The (111) facet of Cu3Au-type MgPt₃ was studied in ML-r2SCAN, where its adsorption energy of H by r2SCAN equals -0.7 eV.
Within ML-RPBE, the (112) facet of AuW₂Re in Immm is found to have an adsorption energy of OH by RPBE of -0.9 eV.
The (201) surface of PdCu2Bi in Pmmn was studied in ML-r2SCAN, where its adsorption energy of OOH by r2SCAN equals 3.6 eV.
The (111) facet of β-cobalt metal was studied in ML-RPBE, where its adsorption energy of OH by RPBE equals -0.1 eV.
The (112̄) facet of Na₂Pd₂Pt₂GaAs₃ in C2 was studied in an ML model of the study of adsorption in HSE06 (starting from r2SCAN's structures), where its adsorption energy of C by HSE06 equals 3.7 eV.
Within an ML model of the study of adsorption in HSE06 (starting from r2SCAN+rVV10's structures), the (001) surface of Sc4Sn2C in I4/mmm is found to have an adsorption energy of S by HSE06 of -1.3 eV.
The (211) surface of Al3Ge2 in P4/mbm was studied in ML-RPBE, where its adsorption energy of N by RPBE equals -0.9 eV.
The (011̄5) facet of Fe₂Zn₂Al in R3̄m was studied in ML-RPBE, where its adsorption energy of O by RPBE equals -0.6 eV.